These calculated values have been blurred a little, so none is exact

[approximate HSE06] 2H-WS2 in P63/mmc, N on S's site next to O on S's site (remark: N_S–O_S(0) has its parts in two layers): binding energy for all-neutral constituents = 0.05 eV
[approximate HSE06] bixbyite Y2O3, substitutional Ca on the Y site with a single Ge atom replacing Y as its nearest neighbour: binding energy (positive if they attract) (Ca_Y(-1) + Ge_Y(-1) → Ca_Y–Ge_Y(-2)) = 0.22 eV
[approximate HSE06] monoclinic HfO2, In on Hf's site next to Ti on Hf's site: ε(-1/-2) measured down from the conduction band edge = 1.97 eV
[approximate HSE06] zinc-blende GaAs in F-43m, O on As's site next to Se on As's site: binding energy of the pair in charge state +2 = -0.28 eV
[approximate HSE06] bulk hexagonal BN, complex of Al in place of one B atom and a Si atom occupying a B site: binding energy of the pair in charge state +1 = 0.01 eV
[approximate HSE06] ZnTe, Ca_Zn + V_Zn complex carrying total charge -2, zinc-blende: rate-limiting migration barrier (in all three dimensions) = 1.73 eV
[approximate HSE06] zinc-blende ZnS, Na occupying one Zn site as a nearest neighbour of Ag at a site normally held by Zn: complex binding energy with E_F at mid-gap = -0.74 eV
[approximate HSE06] monoclinic ZrO2 in P21/c, Si_Zr-F_i pair (remark: the host may rearrange around Si_Zr–F_i(0); Si_Zr–F_i can rearrange into a lower defect; the host may rearrange around F_i(0); F_i can rearrange into a lower defect): binding energy, neutral complex from neutral partners = 0.8 eV
[approximate r2SCAN] Ga2O3, vacancy-assisted Sn on Ga sites (with V_Ga) in the -2 charge state, β-phase (remark: r2SCAN's barrier changed by -0.33 eV from the smaller supercell to the larger, so it may not be converged in the cell's size): migration barrier (along [0 1 0]) = 3.01 eV
[approximate HSE06] HfZrO4 in Pc, Al on Zr's site next to Ga on Hf's site, an ordered alloy (remark: the host may rearrange around Al_Zr–Ga_Hf(+1); the host may rearrange around Al_Zr–Ga_Hf(0)): transition level above valence band (+1/0) = 1.15 eV
[approximate HSE06] wurtzite GaN, Sc on the Ga sublattice as a nearest neighbour of In occupying one Ga site: charge-neutral pair binding energy = 0.1 eV
[approximate HSE06] α-Al2O3, F_O-La_Al complex (remark: some electrons of F_O–La_Al(-2) may be the host's own): transition level above valence band (-1/-2) = 7.39 eV